Learned estimates of DFT results for known or invented materials (not calculations)

crystal, symmetry, case, theory, remark, result
P-4m2 Si3Ge(112) [diamond structure (110)] on Fm-3m NaCl(100), -, -, ML-r²SCAN+rVV10, this method failed a lab check, work of separation (WoS) 0.21 J m⁻²
"amorphous silicon magnesium lanthanum oxide (Mg/(Si+Mg+La) = 0.14, La/(Si+Mg+La) = 0.09)", -, -, ML-r²SCAN with HSE06's shift, a learned potential made the glass; this method failed a lab check, predicted Tauc bandgap Eg 6.69 eV
Li3Sc2Ag3Bi4Se6S6, P-1, -, ML-r²SCAN+rVV10, -, ΔEf -0.92 eV atom⁻¹
Sr in Ru at 550 K, -, -, ML-r²SCAN, -, ΔG_seg at grain boundaries -1.68 eV
"orthorhombic Ti3B4(001) contact to cubic BN(100), coincidence cell 2", -, -, ML-r²SCAN+rVV10 with HSE06 band edges, this method failed a lab check, n-type Schottky barrier height 2.72 eV
1L ZrS3/Rh(111), -, -, ML-r²SCAN+rVV10, -, work of adhesion W_adh for rigid separation 2.56 J m⁻²
double-layer ReSeTe, -, -, ML-r²SCAN+rVV10, this method failed a lab check, reversible work of separation per unit interface area 0.336 J m⁻²
Sr3La19Ga12Au2, Immm, -, ML-r²SCAN, -, K0 42.4 GPa
amorphous Co92B8, -, -, ML-r²SCAN, a learned potential made the glass, ΔE_form 0.10 eV atom⁻¹
Ti3PdRe4, P4/mmm, -, ML-r²SCAN, -, free-carrier plasma frequency 4.72 eV
Er2NiGe2, P4/mbm, (100) facet, ML-GGA-PBEsol, -, WF 3.88 eV
fcc Au(100)/tetragonal MnGa(001), -, -, ML-r²SCAN+rVV10, this method failed a lab check, work of separation (WoS) 3.50 J m⁻²
Ba2PtSnO6, R-3m, -, ML-r²SCANh, -, εs 16.7
KGaS2, Pban, -, ML-r²SCAN, -, modulus of rigidity 12.9 GPa
SrF2(111)–Zn(0001) interface, -, -, ML-r²SCAN+rVV10 with HSE06 band edges, -, n-type Schottky barrier height 3.39 eV
tetragonal TiAl(101) contact to monoclinic MgGeO3(110), -, -, ML-r²SCAN+rVV10 with HSE06 band edges, this method failed a lab check, n-type Schottky barrier height 0.39 eV